Estimates, from a fitted model

# ML-estimated Debye temperature [kelvins]; ML-estimated thermal conductivity k [W/(m K)]; ML-estimated energy of formation [eV/at.]
SrGa13: 266 24 -0.17
Ge5Ni2: 350 33 -0.18
NaCe4NiAsO10: 402 1.9 -3.0
LaSn2.7Ge0.3: 212 15 -0.61
I4/mmm ZrSnIr2: 273 12 -0.72
EuIr2Ge2: 228 15 -0.76
ErOs3Si2: 335 11 -0.56
Ca0.2Eu0.8PdGa3: 262 14 -0.70
TeC2: 183 9 0.56
Na10Si4O13: 521 3.0 -2.6
I4/mcm W4.95Ru0.05SiB2: 430 22 -0.27
Na4Al2Nb11O20F: 497 3.9 -2.7
CaNi5P3: 426 11 -0.76
Fm-3m LiGeIr2: 333 74 -0.46
NiCr2: 509 10 0.03
Sn0.78Te0.8Pb0.22Se0.2: 191 1.0 -0.34
Hf0.595Zr5.355Al0.85Te2.2: 262 6.2 -0.74
Cd0.2In2.16Ga0.24Ag0.4Te4: 165 0.9 -0.38
InAs0.85P0.15: 248 10 -0.31
CsCuF3: 228 1.3 -2.4
LiZn3Ru4O12: 485 3.6 -1.4
Au3Be7Y: 407 24 -0.36
BaLaGdTe3: 170 3.4 -1.8
Mn0.696B0.174Fe0.0967Ga0.3333: 434 6.7 -0.24
Nb0.81Ir0.03In0.97P: 317 6.3 -0.59
Ba2AuSi7: 348 15 -0.37
YRh0.13Ir0.87Zn: 241 16 -0.67
CaAu2F14: 173 1.3 -1.3
I4/m Ba2CuSe0.7Mo0.3O6: 343 1.8 -2.1
CCo3Os: 414 13 0.06
Zr2Fe0.76Ni0.24: 249 8 -0.23
NiSnS2: 277 2.2 -0.48